Machine-learning estimates, not calculations

| crystal | symmetry | case | theory | remark | result |
|---|---|---|---|---|---|
| monoclinic HfO2 | P21/c | B on Hf's site next to C on O's site | estimated HSE06 | - | binding energy of the complex for (B_Hf–C_O)^{-3} formed from B_Hf^{-1} + C_O^{-2} (isolated defects minus complex) 0.61 eV |
| bixbyite In2O3 | Ia-3 | interstitial Cu next to interstitial O | estimated HSE06 | - | binding energy of the complex for (Cu_i–O_i)^{+3} formed from Cu_i^{+2} + O_i^{+1} (isolated defects minus complex) -0.23 eV |
| rhombohedral LaAlO3 | R-3c | interstitial Co next to interstitial Ni | ML-predicted HSE06 | shallow levels aren't counted | transition level ε(+1/0) measured from the VBM 4.37 eV |
| zincblende Si0.5Ge0.5 | No. 216 | P–Cu defect pair (P_Si–Cu_Ge), ordered arrangement of the alloy atoms | estimated HSE06 | - | binding energy of the complex for neutral pair from neutral constituents (isolated defects minus complex) 1.83 eV |
| beta-silicon nitride | No. 176 | C–As defect pair (C_N–As_Si) | estimated HSE06 | - | binding energy of the complex for (As_Si–C_N)^{-4} formed from As_Si^{-3} + C_N^{-1} (isolated defects minus complex) -1.26 eV |
| gallium phosphide (GaP) | - | H–Se defect pair (H_i–Se_P) | ML-predicted HSE06 | - | binding energy of the complex for Fermi level at the valence band maximum (isolated defects minus complex) -0.46 eV |
| anatase (titanium dioxide) | - | N–Mo defect pair (N_O–Mo_Ti) | ML-HSE06 | - | binding energy of the complex for (Mo_Ti–N_O)^{+1} formed from Mo_Ti^{+2} + N_O^{-1} (isolated defects minus complex) 0.67 eV |
| monoclinic ZrO2 | P21/c | La on Zr's site next to a vacancy of Zr | ML-HSE06 | shallow levels aren't counted | transition level ε(-3/-5) measured from the VBM 2.4 eV |
| C-type yttrium oxide | - | Sr–Li defect pair (Sr_Y–Li_Y) | estimated HSE06 | shallow levels aren't counted | transition level ε(-1/-2) measured down from the CBM 3.95 eV |
| rutile germanium dioxide | No. 136 | vacancy–Cu defect pair (Va_Ge–Cu_Ge) | ML-estimated HSE06 | shallow levels aren't counted | transition level ε(+1/0) measured from the VBM 0.3 eV |
| gallium oxide (Ga2O3) | No. 12 | Pd interstitial migration, β-phase, q=+3 | surrogate HSE06 | - | migration barrier 1 eV |
| 4H-silicon carbide | - | Co–C defect pair (Co_i–C_Si) | ML-estimated HSE06 | shallow levels aren't counted | transition level ε(+2/+1) measured from the VBM 1.11 eV |
| rutile SnO2 | P42/mnm | As on Sn's site next to Hf on Sn's site | surrogate HSE06 | - | binding energy of the complex for (As_Sn–Hf_Sn)^{-1} formed from As_Sn^{-1} + Hf_Sn^{0} (isolated defects minus complex) 0.28 eV |
| sapphire (alumina) | - | Fe–C defect pair (Fe_i–C_O) | ML-estimated HSE06 | - | binding energy of the complex for (C_O–Fe_i)^{+1} formed from C_O^{0} + Fe_i^{+1} (isolated defects minus complex) 2.38 eV |
| silicon (Si) | - | O–Fe defect pair (O_i–Fe_i) | estimated HSE06 | - | binding energy of the complex for (Fe_i–O_i)^{0} formed from Fe_i^{0} + O_i^{0} (isolated defects minus complex) 0.43 eV |
| aluminum nitride (AlN) | - | C–Mn defect pair (C_i–Mn_Al) | surrogate HSE06 | - | binding energy of the complex for (Mn_Al–C_i)^{-2} formed from Mn_Al^{-1} + C_i^{-1} (isolated defects minus complex) 0.52 eV |